Surrogate-model predictions

ML-predicted r2SCAN+rVV10 predicts that the Au(001)–rhenium diboride-type ReB2(11−20) interface (remark: this method has passed no lab check, and failed one on pairs that react) has an interfacial cleavage energy of 3.1 J/m2. ML-predicted r2SCAN+rVV10 gives P63/mmc ZrNi3(10-10) on I-42d ZnGeAs2(110) (remark: this method failed a lab check: work of separation) a work of separation (WoS) of 2.7 J/m2. ML-predicted r2SCAN+rVV10 gives a film of CoAl(110) on Sr(10-10) a work of separation (WoS) of 2 J/m2. ML-predicted r2SCAN+rVV10 gives a film of PtTe(0001) on Ta2N(0001) a work of separation (WoS) of 2.4 J/m2. ML-predicted r2SCAN+rVV10 gives P63/mmc Ta2AlC(0001) on I41/a CaMoO4(101) (remark: this method failed a lab check: work of separation) a work of separation (WoS) of 1.7 J/m2. ML-predicted r2SCAN+rVV10 predicts that a film of Nb3Pt(100) on BaNbO3(100) has a work of separation (WoS) of 2.7 J/m2. ML-predicted r2SCAN+rVV10 predicts that a film of Pd(100) on TaAs(103) has a work of separation (WoS) of 3.3 J/m2. ML-predicted r2SCAN+rVV10 gives Pm-3m MgAu(110) on P213 FeSi(110) (remark: this method failed a lab check: work of separation) a work of separation (WoS) of 2.5 J/m2.